# Learned estimates of DFT results for materials that may not exist (not calculations)

(001)-oriented As6Bi3Te surface (P2_1/m) | ML-BEEF-vdW, on RPBE's structures | BEEF-vdW hydrogen adsorption energy E_ads 0.23 eV
(11-20)-oriented Ge6NNb2Ta3 surface (P6_3mc) | an ML model of the study of adsorption in HSE06+D4 (starting from r2SCAN's structures) | HSE06+D4 adsorption energy of oxygen -1.38 eV
(110)-oriented In2SSi surface (I-42d) | an ML model of the study of adsorption in HSE06+D4 (starting from r2SCAN's structures) | HSE06+D4 adsorption energy of hydrogen -0.12 eV
Pd6Se (Pnma), (110) surface | ML-r²SCAN | E_ad of F using r²SCAN 0.24 eV
Y2CuGe2 (P4/mbm), (211) surface | ML-RPBE | *CH3 adsorption energy ΔE from RPBE 0.31 eV
lanthanum iron copper germanide (La6Fe6Cu3Ge14) (Pbam), (001) face | ML-RPBE | *CO adsorption energy ΔE from RPBE -1.13 eV
iron cobalt silicide (FeCoSi2) (P2_1), (101) face | ML-r²SCAN | E_ad of H using r²SCAN -0.39 eV
(111)-oriented Ba3Ga11Ir3La2Pt4 surface (Cmcm) | an ML model of the study of adsorption in HSE06+D4 (starting from r2SCAN+rVV10's structures) | HSE06-D4 adsorption energy of CO -2.06 eV
Fe (iron) (I-43m), (110) face | ML-r²SCAN | ΔE_ads(COOH) at the r²SCAN level -1.71 eV
(10-11)-oriented As3Mn4Se5 surface (R3) | an ML model of the study of adsorption in HSE06 (starting from r2SCAN+rVV10's structures) | HSE06 adsorption energy of O 1.00 eV
Sr5Zn2AgAu2 (P4/mmm), (001) surface | an ML model of the study of adsorption in HSE06+D4 (starting from r2SCAN's structures) | HSE06+D4 adsorption energy of hydrogen -0.42 eV
chromium vanadium telluride (Cr2VTe4) (Cm), (111) face | ML-RPBE | *OH adsorption energy ΔE from RPBE -0.29 eV
(100)-oriented N3OTi3 surface (I-43m) | ML-r²SCAN | E_ad of F using r²SCAN -1.43 eV
Cu3Ir5 intermetallic (Cmmm), (221) face | ML-r²SCAN | E_ad of N using r²SCAN -0.60 eV
thulium tungsten germanide (TmWGe) (P4/nmm), (001) face | ML-r²SCAN | E_ad of Cl using r²SCAN -2.80 eV
indium yttrium fluoride (InYF4) (P-1), (111) face | an ML model of the study of adsorption in HSE06+D4 (starting from r2SCAN+rVV10's structures) | HSE06-D4 adsorption energy of CO -0.28 eV